Neural-network predictions (not first-principles results).

tetragonal K₄SeBr₂ (space group I-4m2) by ML-r2SCAN+rVV10 -> hole mass 4.9 m_e
C7H5KO5S (space group P-1) by ML-r2SCAN and r2SCAN+rVV10 -> static dielectric constant 4.35
monoclinic CuBrCl (space group Cm) by ML-r2SCAN+rVV10 and HSE06 -> electronic permittivity 4.34
B (10-11) [R-3m]/AlSb (111)A [F-43m] stack, coincidence cell 4 by ML-r2SCAN+rVV10 with HSE06 band edges -> valence offset (film less substrate) 0.20 eV
monoclinic LiCaHfTlAsO₇ (space group C2) by ML-HSE -> predicted band gap 2.90 eV
tetragonal Ni(CaO)₂(PO₄)₂·4H₂O (space group I4/m) by ML-r2SCAN+U -> mean electron effective mass 23.9 electron masses
InTa2S4 (space group Pmm2) by ML-HSE -> predicted band gap 0.00 eV
a-La₂Hf₂O₇/Ga₂AsSb by ML-r2SCAN with hybrid band edges (remark: a learned potential made the glass; this method failed a lab check) -> electron barrier 2.58 eV
trigonal Sr₃Zr₂TiO₉ (space group P-3m1), at 300 K by ML-r²SCAN -> isotopically pure lattice thermal conductivity 3.16 W/(m K)
amorphous silicon scandium aluminum oxynitride (Sc/(Si+Sc+Al) = 0.25, Al/(Si+Sc+Al) = 0.1, N/(N+O) = 0.22) by ML-HSE (remark: a learned potential made the glass) -> predicted gap with tail states 4.47 eV
SrAgP (10-12) [P6₃/mmc]/CaMg₂N₂ (0001) [P-3m1] stack by ML-r2SCAN+rVV10 with HSE06 band edges -> valence offset (film less substrate) 1.28 eV
orthorhombic BaCaLiBi₂ (space group Pmma) by ML-r2SCAN+rVV10 (remark: without LO-TO splitting) -> highest zone-center phonon frequency 314 cm⁻¹
amorphous Sn₀.₅₃In₀.₃₃Zn₀.₁₄Ox by ML-r2SCAN+rVV10 (remark: a learned potential made the glass) -> Young's modulus 118 GPa
rhombohedral YGaCr₂O₆ (space group R3), at 300 K by ML-r2SCAN+U -> isotopically pure lattice thermal conductivity 9.2 W/(m K)
P6/mmm ThNi2(10-10) on P41212 MgAs4(101) by ML-r2SCAN+rVV10 (remark: this method failed a lab check) -> work of separation 2.89 J/m²
ZnS (110) [F-43m]/AlInAs₂ (112) [P-4m2] [zincblende (110)] interface by ML-r2SCAN+rVV10 (remark: this method failed a lab check) -> work of separation 1.06 J/m²
amorphous Co68Zr14Si18 by ML-r²SCAN (remark: a learned potential made the glass; the modulus is about 15% above a fully relaxed glass's) -> Young's modulus 157 GPa
monoclinic Hg₃Al₂N₄ (space group C2/c) by ML-GW (G0W0 from r2SCAN) -> predicted band gap 1.67 eV
SrO₂ (001) [I4/mmm]/ZnO (11-20) [P6₃mc] interface, coincidence cell 2 by ML-r2SCAN+rVV10 (remark: this method failed a lab check) -> work of separation 0.72 J/m²
P-3m1 SnSe2(0001) on R-3m YOF(0001), fit 3 by ML-r2SCAN+rVV10 with HSE06 band edges -> valence offset (film less substrate) 0.88 eV
monoclinic Ba₃S₄I₂ (space group C2/c), oxygen dopant on an iodine site (O_I) by ML-r2SCAN+rVV10 with HSE06 band edges (remark: further charges may be stable) -> transition level above valence band (0/-1) 0.77 eV
monoclinic TiV₆Fe₂ (space group C2/m), (001)-oriented surface by ML-RPBE -> adsorption energy of H by RPBE -0.87 eV
Bi4V2O11 (space group Cm), V on O's site, in the growth that favours it most by ML-r2SCAN+rVV10 with HSE06 band edges (remark: further charges may be stable) -> formation energy with Fermi level in mid gap 2.50 eV
orthorhombic Cs₃K₃P₂Se₈ (space group Pccm) by ML-r²SCAN -> formation energy -1.06 eV per atom
CoSi₂ (110) [Fm-3m]/Ti₅Si₃ (10-10) [P6₃/mcm] interface by ML-r2SCAN+rVV10 (remark: this method failed a lab check) -> work of separation 4.35 J/m²
hexagonal K₆ZnO₄ (space group P6₃mc) by ML-r2SCAN+U and HSE06 -> electronic permittivity 2.88
monoclinic K₄BN₂Cl (space group Pm) by ML-r²SCAN -> static dielectric constant 7.3
tetragonal MgCrGaSe₂O₂ (space group I-4) by ML-r2SCAN+U and HSE06 -> static dielectric constant 9.9
C15H13ClN4O4 (space group P-1), Al on H's site by ML-r2SCAN with HSE06 band edges (remark: further charges may be stable) -> transition level above valence band (+1/0) 1.34 eV
Ti3Li3O (space group Fd-3m), (111) surface by an ML model of the study of adsorption in HSE06+D4 (starting from r2SCAN's structures) -> adsorption energy of CO by HSE06+D4 -3.50 eV
monoclinic Ag₂HgSnTeS₃ (space group Cm) by ML-r2SCAN+rVV10 (remark: without LO-TO splitting) -> highest zone-center phonon frequency 335 cm⁻¹
Ti11SnN11 (space group R32) by ML-r²SCAN -> bulk modulus 254 GPa